Formula; Symmetry; Method; Result
LaCuSn6; Pmn21, orthorhombic; ML-r²SCAN; interband ε2 (5 eV) 5.40
Li2YNb5O15; P1; ML-r²SCAN; mean sound speed 4.13 km/s
PtSnO3; R-3, rhombohedral; ML-r2SCAN+rVV10; isochoric specific heat at 298 K 0.263 J/(g K)
Ba2Sr8Mg; P4/mmm; ML-r²SCAN; Young's modulus 16.3 GPa